Rough figures, taken from calculations and perturbed at random

Crystal, System, Functional, Result
anatase TiO2, defect pair of a substitutional yttrium impurity at the titanium site and a substitutional niobium impurity at the titanium site, approximate HSE06, binding energy (positive if they attract) (Nb_Ti(+1) + Y_Ti(0) → Nb_Ti–Y_Ti(+1)) 0.22 eV
Ge, defect pair of oxygen in an interstitial position and a substitutional carbon dopant, approximate HSE06, binding energy (positive if they attract) (Fermi level at the valence band's top) 0.51 eV